Estimated by a model fitted to DFT

Task: estimate the ML-estimated HSE06 result for a nearest-neighbor pair of an iron interstitial and a bismuth atom occupying a silicon site in silicon.
Answer: binding energy (attraction positive) for Bi_Si(0) + Fe_i(0) → Bi_Si–Fe_i(0) 0.09 eV

Task: estimate the ML-HSE06 result for the nearest-neighbour configuration of interstitial K and substitutional Ca on the Sn site in rutile SnO2.
Answer: binding energy of the neutral pair 2.84 eV

Task: estimate the surrogate r2SCAN result for the +4 state of the C interstitial in zinc-blende InP.
Answer: long-range migration barrier 1.76 eV

Task: estimate the surrogate HSE06 result for the Ti_Ge-Zn_Ge pair in alpha-Ge (remark: shallow levels aren't counted).
Answer: thermodynamic charge transition level (-1/-2) from the valence band 0.21 eV

Q: What does surrogate HSE06 give for P on Ti's site next to Zr on Ti's site in tetragonal SrTiO3?
A: The binding energy, neutral complex from neutral partners is -0.1 eV.

Task: estimate the ML-estimated HSE06 result for Zn on the Al site next to a Zn atom occupying an Al site in wurtzite AlN.
Answer: binding energy evaluated at the valence band's top 0.06 eV

Q: What does surrogate HSE06 give for an extra C atom between lattice sites as a nearest neighbour of a single B atom replacing Be in wurtzite BeO?
A: The reaction energy gain for B_Be(+1) + C_i(+2) → B_Be–C_i(+3) is -0.57 eV.

Task: estimate the estimated r2SCAN result for Mg(i), q = +2 in ZrO2 in P42/nmc (tetragonal).
Answer: migration enthalpy 2.17 eV

Q: What does ML-estimated HSE06 give for Hf on In's site next to interstitial N in bixbyite In2O3?
A: The complex binding energy for total charge 0 is 1.03 eV.

Q: What does ML-r2SCAN give for mobile interstitial Mn in the +1 charge state in zinc-blende BAs?
A: The migration barrier is 1.97 eV.

Q: What does ML-HSE06 give for Re on the Hf sublattice next to the Si_Hf substitutional defect in HfZrO4 in Pc (an ordered alloy)?
A: The binding energy for Re_Hf(+1) + Si_Hf(0) → Re_Hf–Si_Hf(+1) is 0.24 eV.

Q: What does surrogate r2SCAN give for Ca_Ti–V_Ti pair carrying total charge -6 in TiO2 in I41/amd (anatase)?
A: The migration enthalpy is 2.13 eV.